Rough figures, taken from calculations and perturbed at random.

For the Si0.75Ge0.25-on-Si(001) heterojunction (remark: the alloy is an ordered stand-in), the conduction band offset ΔE_c (positive if lower in Si) expected from approximate HSE06 hybrid DFT is about -0.04 eV.
Checked the approximate r2SCAN meta-GGA conduction band offset ΔE_c (positive if lower in GaAs) for the interface of Al0.5Ga0.5As grown on (001) GaAs and got 0.3 eV.
Density functional theory with approximate r2SCAN meta-GGA puts the conduction band offset ΔE_c (positive if lower in GaN) for the interface of AlN grown on (0001) GaN at 1.46 eV.
For the interface of Al0.25Ga0.75As grown on (001) GaAs, we find the approximate HSE06 hybrid DFT conduction band offset ΔE_c (positive if lower in GaAs) to be 0.32 eV.
What does approximate r2SCAN meta-GGA give for the conduction band offset ΔE_c (positive if lower in Si) of the Si0.75Ge0.25-on-Si(001) heterojunction (remark: the alloy is an ordered stand-in)? -0.12 eV.
The approximate HSE06 hybrid DFT functional places the conduction band offset ΔE_c (positive if lower in Si) for the Si0.5Ge0.5-on-Si(111) heterojunction (remark: the alloy is an ordered stand-in) at about 0.14 eV.
Checked the approximate HSE06 hybrid DFT conduction band offset ΔE_c (positive if lower in Si) for the interface of Si0.75Ge0.25 on Si(001) (remark: the alloy is an ordered stand-in) and got about -0.01 eV.
This section concerns the interface of Al0.5Ga0.5As grown on (001) GaAs, whose conduction band offset ΔE_c (positive if lower in GaAs) in approximate HSE06 hybrid DFT is about 0.35 eV.
The approximate HSE06 hybrid DFT conduction band offset ΔE_c (positive if lower in GaAs) for the interface of Al0.25Ga0.75As grown on (001) GaAs is about 0.1 eV.
Using approximate HSE06 hybrid DFT, we find that the conduction band offset ΔE_c (positive if lower in GaAs) for the interface of In0.25Ga0.75As grown on (001) GaAs is -0.3 eV.
In the approximate r2SCAN meta-GGA description of the interface between Ge and the Si(110) substrate, the conduction band offset ΔE_c (positive if lower in Si) is about 0.1 eV.
The short answer is that the approximate HSE06 hybrid DFT conduction band offset ΔE_c (positive if lower in Si) for the Si0.75Ge0.25-on-Si(001) heterojunction (remark: the alloy is an ordered stand-in) is about -0.06 eV.
We report the approximate r2SCAN meta-GGA conduction band offset ΔE_c (positive if lower in Ge) for the interface of Si0.5Ge0.5 on Ge(001) (remark: the alloy is an ordered stand-in) as about -0.11 eV.
Modelling the interface of Al0.25Ga0.75As on GaAs(001) with approximate HSE06 hybrid DFT, one finds that the conduction band offset ΔE_c (positive if lower in GaAs) is 0.1 eV.
